Crystal	Space group	Method	Refractive index
triclinic FeTi₃Sn₂Nb₆O₂₄	P1	ML-HSE06	2.29